Cu₂GaSbO₆ (R3, #146)
functional: ML-r2SCAN+U
elastic constant (C33): 245 GPa

TaSbOF₆ (Ama2, #40)
functional: ML-r2SCAN+rVV10
elastic constant (C33): 64 GPa

platinum aluminum silicide (Pt₂Al₃Si) (R3m, #160)
functional: ML-r²SCAN
elastic constant (C33): 224 GPa

aluminum silicide (AlSi) (Imm2, #44)
functional: ML-r²SCAN
elastic constant (C33): 146 GPa

La2Mg4NiCo (Amm2)
functional: ML-r²SCAN
elastic constant (C33): 84 GPa

Al-V-Mg compound AlVMg (P2₁/m, #11)
functional: ML-r²SCAN
elastic constant (C33): 145 GPa

NbFeNiB2 (P-6m2)
functional: ML-r²SCAN
elastic constant (C33): 422 GPa

nickel aluminum silicide (Ni₃Al₂Si) (P4/mmm, #123)
functional: ML-r²SCAN
elastic constant (C33): 246 GPa

hafnium zinc silicide (Hf₂Zn₂Si₃) (Pmm2, #25)
functional: ML-r²SCAN
elastic constant (C33): 219 GPa

Ba2MgZnBi4 (I-4m2)
functional: ML-r2SCAN+rVV10
elastic constant (C33): 50 GPa

Sr-Pt-Al compound Sr₂Pt₁₅Al₂ (R-3m, #166)
functional: ML-r²SCAN
elastic constant (C33): 298 GPa

La₇Si₂Ni₃Sn₅Ge₂ (P4/mmm, #123)
functional: ML-r²SCAN
elastic constant (C33): 113 GPa